# Approximate values from a learned model for materials that may not exist

With ML-r2SCAN shifted to the HSE06 gap, we obtain for AcBiHMg (P3m1) a c-axis refractive index at 589 nm of 4.2.